# Estimates from a network trained on simulations for known or invented materials

Formula  Symmetry  Functional  Plasma frequency ωp [eV]
Zr4SnMg  P4/mmm  ML-r2SCAN meta-GGA  3.43
ErMg9Sn5Mo3  R-3  ML-r2SCAN meta-GGA  2.24
La2TaPd4Si3  P-4m2  ML-r2SCAN meta-GGA  2.91
La6FeSn2  P-62m  ML-r2SCAN meta-GGA  1.64
ordered ZnInSn0.5Ge0.5As3  P21/c  ML-r2SCAN meta-GGA  0.93
TaCuNi14  Amm2  ML-r2SCAN meta-GGA  3.20
TiZnIn9Cu9Ni3  P3m1  ML-r2SCAN meta-GGA  4.28
LuZrB8Ir6  P4/nmm  ML-r2SCAN meta-GGA  3.42